{"formula": "Be8 Li6 O11", "sg": "P-1", "xc": "ML-r²SCAN", "total (electronic + ionic) dielectric constant": 8.3}
{"formula": "crystalline Zr3W on amorphous ZrO2", "xc": "ML-r²SCAN", "remark": "a learned potential made the glass", "work of separation with slabs frozen at the interface geometry [J m-2]": 4.16}
{"formula": "C8 Hf3 Mo6 (11-22)", "sg": "P-31m", "xc": "ML-RPBE", "H adsorption energy (RPBE) [eV]": -0.31}
{"formula": "CaCu2V2O8", "sg": "P21/c", "xc": "ML-r2SCAN+U", "bulk modulus B [GPa]": 84}
{"formula": "amorphous Co46B47Fe7", "xc": "ML-r²SCAN", "remark": "a learned potential made the glass", "density ρ [g/cm3]": 7.33}
{"formula": "Au2 Ca3 La1", "sg": "Pmc2₁", "xc": "ML-r²SCAN", "shear modulus of elasticity [GPa]": 13.2}
{"formula": "Mg1 O9 Sr3 V2 (0001)", "sg": "P-3m1", "xc": "ML-r²SCAN", "surface energy σ [J m-2]": 1.24}
{"formula": "amorphous Ga44Sn40Zn16 oxide", "xc": "ML-r²SCAN", "remark": "a learned potential made the glass", "static dielectric constant ε_0": 13.4}